formula, symmetry, method, shear modulus [GPa]
Sm3Y11Ge6BiPt14, P-3m1, ML-r²SCAN, 42.9
monoclinic CoMnSb₂O₆, #15, ML-r2SCAN+U, 46.0
tetragonal intermetallic Mo₃Mn₂Pd, #123, ML-r²SCAN, 80
tetragonal palladium tin arsenide Pd₁₂Sn₃As, #123, ML-r²SCAN, 59